Estimates, from a fitted model

# ML-estimated melting point [kelvins]; ML-estimated Debye temperature [K]; ML-estimated Hill shear modulus [GPa]; ML-estimated bulk modulus K [gigapascals]; ML-estimated Young's modulus [GPa]
In5La2Pd3, 1386, 206, 29, 85, 80
Ge2H2O3, 503, 281, 13, 17.7, 32
Cl3CuLi, 601, 212, 9, 18.9, 24
Mg0.19Tm0.001S1.809O4, 372, 257, 9, 13.7, 23
Ba0.87Sr0.13F2, 1497, 289, 26, 59, 67
Ca5Tl2 (space group R-3m), 1103, 197, 14, 28.7, 34
Cs0.87Rb1.13, 315, 47.1, 0.80, 2.23, 2.0
LaNdO3 (space group Pnma), 2474, 387, 60, 131, 150
Co5Hf, 1747, 361, 72, 180, 200
C6Co6O21Te2, 1158, 417, 39, 89, 100
BiFeZr, 1507, 260, 51, 102, 130
Cs6Se5Sn, 982, 115, 6.2, 13.7, 16
Br2Pt, 677, 123, 9, 18.6, 23
CdGeRb2S4, 1119, 195, 11, 23.5, 29
Te0.94Ga0.06, 650, 157, 14, 26.3, 37